Values estimated by a neural network for materials that may not exist:

[ML-r²SCAN] Sc8SiTe4Se3 [R-3m]: interband ε2 (2 eV) = 8.0
[ML-r²SCAN shifted to the HSE06 gap] SrBaAsH [P3m1]: onset of direct absorption at 1 per μm = 2.36 eV